Approximate values: calculated results with some random noise added.

For interstitial Cl at the In$_{0.5}$Ga$_{0.5}$As/InP(001) interface (1.43×10¹⁴ atoms/cm²) (remark: a nearly equal site gives another shift), the approximate r²SCAN energy of an interstitial in bulk In$_{0.5}$Ga$_{0.5}$As relative to the main interface site is -0.18 eV.
With approximate HSE06, the energy on the Ga site in the fourth atomic layer of GaAs relative to the main interface site for Fe in place of Al or Ga at the interface of AlAs on GaAs(001) (1.56×10¹⁴ per cm²) is about 0.03 eV.
Here the energy of an interstitial in bulk In$_{0.5}$Ga$_{0.5}$As relative to the main interface site for interstitial Cl at the In$_{0.5}$Al$_{0.5}$As/In$_{0.5}$Ga$_{0.5}$As(001) interface (1.44×10¹⁴ atoms/cm²) is given by approximate r²SCAN as 0.19 eV.
The energy difference ΔE (Si site in the 2nd Si$_{0.5}$Ge$_{0.5}$ atomic plane minus main interfacial site) for an interfacial Al_Ge or Al_Si defect in the Si$_{0.5}$Ge$_{0.5}$/Si(110) heterostructure (1.19×10¹⁴ atoms/cm²) (remark: the alloy is an ordered stand-in), according to approximate r²SCAN, is 0.02 eV.
What does approximate HSE06 give for the ΔE (interface interstitial minus main interface site) of interstitial Li at the Si/Si$_{0.75}$Ge$_{0.25}$(001) interface (1.66×10¹⁴ atoms/cm²) (remark: the alloy is an ordered stand-in)? about -0.05 eV.
Density functional theory with approximate HSE06 puts the energy on the As site in the fourth atomic layer of GaAs relative to the main interface site for interfacial As-site Sb in the In$_{0.25}$Ga$_{0.75}$As/GaAs(001) heterostructure (1.56×10¹⁴ atoms/cm²) at about 0.02 eV.
We consider an interfacial Be_Ge or Be_Si defect in the Si$_{0.5}$Ge$_{0.5}$/Si(110) heterostructure (1.19×10¹⁴ atoms/cm²) (remark: the alloy is an ordered stand-in), for which the approximate r²SCAN ΔE vs. main interface site (Si site, atomic layer 5 of Si) is about 0.64 eV.
Note that the approximate HSE06 energy on the Ga site in the fourth atomic layer of GaAs relative to the main interface site for interfacial Be occupying Ga or In lattice sites in the In$_{0.5}$Ga$_{0.5}$P/GaAs(001) heterostructure (1.56×10¹⁴ atoms/cm²) is about 0.04 eV.
The approximate r²SCAN E$_{rel}$ (Ga site, Al$_{0.5}$Ga$_{0.5}$As interior, main interface site = 0) for In in place of Al or Ga at the interface of Al0.5Ga0.5As on GaAs(001) (1.56×10¹⁴ per cm²) is about 0.0 eV.
If you need the E(interstitial in Ge interior) − E(main interface site) for the Ge/Si(110) heterojunction with F incorporated interstitially at the interface (1.59×10¹⁴ atoms/cm²), approximate r²SCAN gives about -0.03 eV.
We report the approximate r²SCAN E$_{rel}$ (Ge site, Si$_{0.5}$Ge$_{0.5}$ interior, main interface site = 0) for an interfacial Tl_Ge or Tl_Si defect in the Si$_{0.5}$Ge$_{0.5}$/Si(001) heterostructure (1.69×10¹⁴ atoms/cm²) (remark: the alloy is an ordered stand-in) as about 0.08 eV.
